Approximate values from a learned model for known or invented materials

| crystal | method | remark | energy of formation (E_form) [eV per atom] |
|---|---|---|---|
| amorphous Ge16Sb21Te54Se9 | ML-r2SCAN+D3 | a learned potential made the glass | 0.0 |
| amorphous Se55Ta35Al10 oxide | ML-r2SCAN | a learned potential made the glass | -2.2 |
| a-Si–Al–Sr–O (24.6 at.% Si, 7.9 at.% Al, 3.2 at.% Sr and 64.3 at.% O) | ML-r2SCAN | a learned potential made the glass | -3.0 |
| a-SiAsTeSe (atomic ratio Si:As:Te:Se = 7:30:35:28) | ML-r2SCAN+D3 | a learned potential made the glass | 0.0 |
| a-GaSbSeS (atomic ratio Ga:Sb:Se:S = 12:8:39:41) | ML-r2SCAN+D3 | a learned potential made the glass | -0.1 |
| amorphous Si44Sr29Mg27 oxide | ML-r2SCAN | a learned potential made the glass | -3.1 |
| a-Ga–Ta–O (36.2 at.% Ga, 2.7 at.% Ta and 61.1 at.% O) | ML-r2SCAN | a learned potential made the glass | -2.3 |
| a-Si–Ta–Mg–O–N (18.1 at.% Si, 12.2 at.% Ta, 6.7 at.% Mg, 42.2 at.% O and 20.8 at.% N) | ML-r2SCAN | a learned potential made the glass | -2.2 |
| a-Al–Mg–Si–O (33.5 at.% Al, 5.7 at.% Mg, 1.6 at.% Si and 59.2 at.% O) | ML-r2SCAN | a learned potential made the glass | -3.1 |
| amorphous Sb81Sr19 oxide | ML-r2SCAN | a learned potential made the glass | -2.0 |
| a-Si–Ta–Sr–O (20.5 at.% Si, 10.3 at.% Ta, 1.3 at.% Sr and 67.9 at.% O) | ML-r2SCAN | a learned potential made the glass | -3.0 |
| amorphous Ta63Al37 oxide | ML-r2SCAN | a learned potential made the glass | -3.0 |
| a-Si–Mg–Ti–O–N (20.9 at.% Si, 15.5 at.% Mg, 5.4 at.% Ti, 37.8 at.% O and 20.3 at.% N) | ML-r2SCAN | a learned potential made the glass | -2.3 |
| a-GaGeTeSe (atomic ratio Ga:Ge:Te:Se = 11:25:39:25) | ML-r2SCAN+D3 | a learned potential made the glass | -0.1 |
| amorphous Si34Se40As26 | ML-r2SCAN+D3 | a learned potential made the glass | -0.2 |
| a-La–Sr–Ti–Ta–O–N (28.7 at.% La, 9 at.% Sr, 2.6 at.% Ti, 2.6 at.% Ta, 44 at.% O and 13.1 at.% N) | ML-r2SCAN | a learned potential made the glass | -2.7 |
| a-Ta–Si–Al–Sc–O–N (15.2 at.% Ta, 14.8 at.% Si, 3.2 at.% Al, 2.9 at.% Sc, 38.3 at.% O and 25.6 at.% N) | ML-r2SCAN | a learned potential made the glass | -2.2 |
| a-GaGeSiSe (atomic ratio Ga:Ge:Si:Se = 12:54:7:27) | ML-r2SCAN+D3 | a learned potential made the glass | -0.2 |
| a-Si–Mg–O (29.3 at.% Si, 6 at.% Mg and 64.7 at.% O) | ML-r2SCAN | a learned potential made the glass | -2.9 |
| a-GeS (atomic ratio Ge:S = 34:66) | ML-r2SCAN+D3 | a learned potential made the glass | -0.3 |
| amorphous Si73Sc27 oxynitride with 38% N | ML-r2SCAN | a learned potential made the glass | -2.3 |
| a-Sr–Si–O–N (22.5 at.% Sr, 21.7 at.% Si, 35.7 at.% O and 20.1 at.% N) | ML-r2SCAN | a learned potential made the glass | -2.4 |
| a-GaSiS (atomic ratio Ga:Si:S = 21:12:67) | ML-r2SCAN+D3 | a learned potential made the glass | -0.6 |
| a-GaGeAsTeSe (atomic ratio Ga:Ge:As:Te:Se = 8:3:11:71:7) | ML-r2SCAN+D3 | a learned potential made the glass | 0.0 |